Estimates, from a fitted model

For each compound: ML-estimated E_g [electron volts]; ML-estimated formation enthalpy [eV per atom]
AgLa5O7Se5Ti2 | 1.3, -2.86
W0.92Nb0.08O2.971 | 2.8, -2.21
Eu2Li4O5 | 3.2, -2.71
Ba0.92Mn0.08B1.79Se3 (Pnma, orthorhombic) | 2.3, -0.94
FeMo0.92W0.08ClO4 | 2.0, -1.72
Cu8Si0.5Al0.5Se6 | 1.4, -0.32
RbNiPbCl5 | 3.1, -1.41
MgZn2O2.9S0.1 (P63mc, hexagonal) | 3.9, -2.20
Cd0.925Ni0.075Se | 1.7, -0.64
KNb3O12S2 | 3.4, -2.26
C2CuN2O2 | 2.3, -0.22
DyBiO3 | 2.9, -2.53
CuBiSO0.3Re0.7 | 0.41, -0.30
Fe2SiTe4 | 0.45, -0.21
Rb0.1Cs0.9F (Fm-3m, cubic) | 9.6, -2.87
Ti0.9Eu0.1PO4 | 2.4, -2.94